Approximate values from a learned model for materials that may not exist (not first-principles results):

[ML-DFT (r2SCAN)] hexagonal AuSc6P2 (P-62m, no. 189): predicted electronic band gap = 0.00 eV
[ML-hybrid DFT (HSE06)] cubic UPbBa2O6 (Fm-3m, no. 225): ε_∞ = 4.53
[ML-r2SCAN+rVV10] monoclinic Au2ZnF8 (C2/m, no. 12): m_h* = 3.5 m0
[ML-DFT (r2SCAN)] orthorhombic NbLaBaO5(001) surface (P212121, no. 19): E_vac − E_VBM = 4.73 eV
[ML-r2SCAN+rVV10] triclinic C15H12ClN3O (P-1, no. 2): m_h* = 8.9 m0
[ML-r2SCAN+rVV10] amorphous Si56B27P10Li7 oxide (remark: a learned potential made the glass): Young's modulus = 50.8 GPa
[ML-hybrid DFT (HSE06)] C4H6LiB3O6 (P-3m1): predicted electronic band gap = 6.28 eV
[ML-r2SCAN+rVV10, without spin-orbit coupling, averaged at 300 K, over all directions] monoclinic Ag2YSbS4 (P2/m, no. 10): mean hole effective mass m_h* = 0.293 m0